Predictions of a model fitted to DFT for materials that may not exist.

CuInSe2 (space group I-42d), (110) surface / ML-RPBE / RPBE ΔE_ads(*N): 2.61 eV
trigonal Cu₁₃CdMgC₃ (space group P3m1, No. 156) / ML-r2SCAN, quasi-harmonic to first order / r2SCAN-calculated average linear thermal expansivity at room temperature: 14.7 10⁻⁶/K
CaCo2Ga (space group R-3m) / ML-DFT (r2SCAN) / shear modulus of elasticity: 38.6 GPa
Ru host with Tc solute at T = 650 K / ML-DFT (r2SCAN) / grain boundary segregation free energy: -0.09 eV
hexagonal Pd₃Ti₃GeSi₂ (space group P-62m, No. 189) / ML-DFT (r2SCAN) / bulk modulus K: 171 GPa
tetragonal Y₈GeP₃S₄ (space group P4/mmm, No. 123) / ML-DFT (r2SCAN) / bare plasma frequency ωpl: 4.48 eV
Al7In2AgS14 (space group I41/amd) / ML-hybrid DFT (HSE06) / estimated energy gap: 2.01 eV
a-SiO₂/a-HfO₂ heterostructure with a ternary oxide interlayer of 75 cation% Ge and 25 cation% Sc / ML-DFT (r2SCAN) (remark: a learned potential made the glass; this method failed a lab check; the HfO2 is largely crystalline) / gate threshold voltage shift: -0.074 V
triclinic Y₁₅GaSiAuO₁₂F₂₇ (space group P1, No. 1) / ML-DFT (r2SCAN) / directionally averaged lattice thermal conductivity κl at room temperature for a monoisotopic composition (Peierls–Boltzmann equation, r2SCAN): 1.68 W/mK
CaAu5 on BP(110) / ML-r2SCAN with HSE06 band edges (remark: this method failed a lab check) / barrier height ΦBn: 1.28 eV
amorphous Si90Al10 oxynitride with 22% N / an ML model of a learned potential / mass density: 2.48 g cm⁻³
trigonal Be₃Ta₂ (space group P-3m1, No. 164) / ML-DFT (r2SCAN) / formation enthalpy: -0.10 eV atom⁻¹
XeF₄ (100)/Sr₃V₂O₈ (0001) interface / ML-r2SCAN+rVV10 (remark: this method failed a lab check) / work of interfacial separation: 0.55 J m⁻²
amorphous As18Ge10Te47Se25 / ML-r2SCAN+D3 (remark: a learned potential made the glass) / estimated Eg excluding tail states: 1.17 eV
Zr2VAgO (space group P4/mmm) / ML-DFT (r2SCAN) / formation enthalpy: -1.08 eV atom⁻¹
orthorhombic IrMo₂C₂ (space group Immm, No. 71), (010) surface plane / ML-RPBE / RPBE ΔE_ads(*O): -0.13 eV
rhombohedral Bi₈Se₃ (space group R-3m, No. 166) / ML-r2SCAN+rVV10 / formation enthalpy: -0.18 eV atom⁻¹
tetragonal InAg₂AsTe₄ (space group I-4, No. 82), (100) surface plane / ML-r2SCAN+rVV10 / γ_surf: 0.37 J m⁻²
monoclinic Al₃Ag₇Ca₂ (space group P2/m, No. 10) / ML-DFT (r2SCAN) / bare plasma frequency ωpl: 5.46 eV
triclinic AuRhY₆CsCl₁₃ (space group P-1, No. 2) / ML-r2SCAN+rVV10 / effective hole mass: 3.16 m0
fcc Co (110) deposited on LiNbO₃ (11-20) / ML-r2SCAN+rVV10 with HSE06 band edges (remark: this method failed a lab check) / barrier height ΦBn: 0.97 eV
amorphous Hf0.8Zn0.2O1.8 on GaN / ML-r2SCAN with hybrid band edges (remark: a learned potential made the glass; this method failed a lab check) / conduction-band offset ΔEc (insulator relative to the semiconductor): 1.67 eV
amorphous SiAlLaOx (Si:Al:La = 55:37:8) / ML-hybrid DFT (HSE06) (remark: a learned potential made the glass) / estimated band gap Eg including band-tail states: 5.64 eV
hexagonal KGe₃PaO₉ (space group P-6c2, No. 188) / ML-DFT (r2SCAN) / effective hole mass: 3.6 m0
Ag3Cd on amorphous SiO2 / ML-DFT (r2SCAN) (remark: a learned potential made the glass; this method failed a lab check) / effective work function: 3.89 eV
Sc₃In contact to ZnO (000-1) / ML-r2SCAN with HSE06 band edges (remark: this method failed a lab check) / barrier height ΦBn: -0.16 eV
TiTe₂/1L ZrS₃ / ML-r2SCAN+rVV10 with HSE06 band edges (remark: this method failed a lab check) / barrier height ΦBn: 0.34 eV
Li₂O (111)/Ta₃N₅ (001) interface / ML-r2SCAN+rVV10 (remark: this method failed a lab check) / work of interfacial separation: 1.77 J m⁻²
Im-3m Ta(110) on Pm-3m BaSnO3(100), fit 3 / ML-r2SCAN+rVV10 with HSE06 band edges (remark: this method failed a lab check) / barrier height ΦBn: -0.76 eV
tetragonal SnAlAgTe₄ (space group I-4, No. 82) / ML-r2SCAN+rVV10 / directionally averaged lattice thermal conductivity κl at room temperature for a monoisotopic composition (Peierls–Boltzmann equation, r2SCAN): 2.21 W/mK
BaHf2Mo6Se4S7 (space group P4mm) / ML-DFT (r2SCAN) / bare plasma frequency ωpl: 1.43 eV
Be (0001) in contact with LiNbO₃ (11−20) (lithium niobate structure) / ML-r2SCAN+rVV10 with HSE06 band edges / barrier height ΦBn: 0.80 eV